Estimates, from a fitted model

For each compound: ML-estimated thermal conductivity k [W/m·K]; ML-estimated melting point [K]; ML-estimated volume per atom [Å³]
Ba2CdRuO6: 1.97 1682 14.49
Sc2ZnGe3Se10: 1.17 1127 24.9
BaCu2TeS4: 0.90 1034 22.9
SmSe2PO: 1.51 1156 21.7
RbTb(MoO4)2: 2.45 1418 16.19
AgSr2Nb3O10: 1.26 1668 13.46
Mg0.45Cu0.55O: 8.0 1829 9.79
Dy3Sc2Al3O12: 4.51 2213 11.62
CoMoSn: 8.2 1449 16.13
AsAuSe4: 1.46 691 26.3
Cs2As3: 0.75 894 39.1
Y(TlTe)3: 0.53 1039 33.3
LiSiErGeO6: 3.15 1647 11.53
HoBrO: 3.44 1703 19.86
YZrSb0.8P0.2: 9.6 2119 24.2
Rb6Na2MnH24W6O36: 1.05 724 12.61
Nd2RbTl3Se5: 0.70 1235 31.2
CuHgO2: 4.35 1126 13.20
Cd3Ni4S7: 2.50 1227 17.47
Gd5Si3.23Ge0.77: 1.94 1816 23.9
Sn0.27Ca0.73S: 2.06 1714 23.7
Dy0.2Sc0.8B6: 43.0 2536 9.27
Zn0.88Hg0.12Se: 2.33 1518 23.3
PrNi4As12: 6.8 1245 17.56
Ca2.958Mn0.003Lu0.099Ga0.1Al1.84Ge3O12: 5.1 1908 11.07
Ho3Al5O12: 9.3 2259 10.75
WSe1.8S0.2: 21.7 1601 20.0
Cs0.75Rb0.25F: 0.69 951 25.7
Yb2Er2Lu2Ge6O21: 3.58 2030 13.03
Eu3FeO6: 3.88 2115 13.76
CuCo0.5Si1.5S4: 1.67 1107 19.53
AgPS2: 0.72 821 20.5